At the ML-r²SCAN+rVV10 with HSE06 band edges level, Pr at the Hg position in tetragonal Ba₂Cd₃Hg₅Te₄S₆ (P4̄m2, No. 115) (remark: further charges may be stable; 4f levels left out) shows a (1+/0) level relative to the valence band maximum of 0.95 eV.